Approximate values: calculated results with some random noise added.

The short answer is that the approximate DFT-HSE06 binding energy (positive if they attract) (Fermi level at the valence band's top) for the Cu(i)–Ge(Si) pair in Si is about 0.2 eV.
As for the Sr(Hf)–Al(Zr) pair in monoclinic ordered Hf0.5Zr0.5O2 (Pc, an ordered alloy) (remark: the host may rearrange around Al_Zr–Sr_Hf(0); the host may rearrange around Al_Zr(+1); the host may rearrange around Sr_Hf(+2)), the binding energy (positive if they attract) (Fermi level at the host's own trapped hole's level) with approximate DFT-HSE06 comes out at 1.17 eV.
The approximate DFT-HSE06 functional places the binding energy (positive if they attract) (Si_Hf(-2) + Ti_Hf(-2) → Si_Hf–Ti_Hf(-4)) for Si on Hf's site next to Ti on Hf's site in monoclinic HfO2 (P21/c) (remark: Si_Hf–Ti_Hf(-4) may not be converged; some electrons of Si_Hf(-2) may be the host's own) at about -0.37 eV.
Approximate PBE0 | the V(O)–V(Hf) pair in hafnon (HfSiO4) (remark: v_Hf–v_O(-4) may not be converged; v_Hf(-4) may not be converged) | binding energy (positive if they attract) (v_Hf(-4) + v_O(0) → v_Hf–v_O(-4)) | about 0.34 eV
For the binding energy (positive if they attract) (Fermi level at the conduction band's bottom) of the O(C)–As(C) pair in cubic diamond (C) (remark: As_C–O_C(-1) is lower with its parts further apart), approximate DFT-HSE06 yields about 5.60 eV.
System: the H(i)–Re(W) pair in 2H-WSe2 (remark: the donor level of Re_W is probably too deep); functional: approximate DFT-HSE06; binding energy (positive if they attract) (Re_W(+1) + H_i(+1) → Re_W–H_i(+2)): -0.37 eV.
Turning to Mg on Hf's site next to a vacancy of O in monoclinic HfO2 (P21/c) (remark: the host may rearrange around Mg_Hf–v_O(+2); the host may rearrange around Mg_Hf(+2)), the approximate DFT-HSE06 binding energy (positive if they attract) (Fermi level at the host's own trapped hole's level) amounts to about 0.64 eV.
System: the Si(Zr)–Ca(Zr) pair in baddeleyite (ZrO2) (remark: some electrons of Ca_Zr–Si_Zr(-3) may be the host's own); functional: approximate PBE0; binding energy (positive if they attract) (Ca_Zr(-2) + Si_Zr(-1) → Ca_Zr–Si_Zr(-3)): 0.6 eV.
For the binding energy (positive if they attract) (Ga_Sb(-1) + v_Sb(+1) → Ga_Sb–v_Sb(0)) for Ga on Sb's site next to a vacancy of Sb in zinc-blende GaSb (F-43m) (remark: Ga_Sb–v_Sb(0) may not be converged; Ga_Sb–v_Sb can rearrange into a lower defect; Ga_Sb(-1) may not be converged; v_Sb can rearrange into a lower defect), the approximate DFT-HSE06 value is about 0.5 eV.
Within the approximate DFT-r2SCAN approximation, the binding energy (positive if they attract) (Sc_Al(0) + N_i(+2) → Sc_Al–N_i(+2)) for the N(i)–Sc(Al) pair in AlN takes the value 0.53 eV.
In the approximate DFT-r2SCAN description of the V(Zr)–Ta(Zr) pair in monoclinic ZrO2 (remark: the host may rearrange around Ta_Zr–v_Zr(+1); the host may rearrange around v_Zr(0); v_Zr can rearrange into a lower defect), the binding energy (positive if they attract) (Ta_Zr(+1) + v_Zr(0) → Ta_Zr–v_Zr(+1)) is about 0.2 eV.
If approximate DFT-HSE06 is used for interstitial O next to interstitial O in beta-Si3N4 (P63/m) (remark: O_i–O_i(-4) may not be converged; O_i–O_i can rearrange into a lower defect; the host may rearrange around O_i(-2)), the resulting binding energy (positive if they attract) (O_i(-2) + O_i(-2) → O_i–O_i(-4)) is -1.16 eV.
Going by approximate DFT-HSE06, the binding energy (positive if they attract) (Fermi level at the conduction band's bottom) for the V(C)–Sc(Si) pair in 4H-SiC should be about 1.90 eV.
Q: What is the approximate DFT-HSE06 binding energy (positive if they attract) (Fermi level at mid-gap) for the Ge(Si)–As(Si) pair in alpha-quartz SiO2? A: 0.0 eV.
